Estimates, from a fitted model

# ML-estimated elastic constant C44 [GPa]; ML-estimated point of fusion [kelvin]
Fe2.925Ca0.081Mg0.0656Zn0.0035Al1.9Si3O12: 93 1728
Fe1 O6 Tm3: 67 2207
Fe5 Na1 O8: 56 1550
NaAgC4: 5.7 944
Co1 Lu1: 48.5 1609
Cl6 Na2 S1 (No. 225): 9.5 622
Ca1 F3 Li1: 45.2 1180
Ag2 Al3 Lu3 Nb2 O15: 62 1738
Nb1 W1: 69 2959
Al18 Cr2 Zn3: 52 1069
Eu1 Mn6 Sn6 (No. 191): 45.9 1225
Ag1 Ca1 F3 (No. 221): 19.8 1138
Sc0.42Ti0.58Al3: 84 1692
C1 Ge2 Ho1 Ni2: 60 1501
CoSc3: 21.2 1243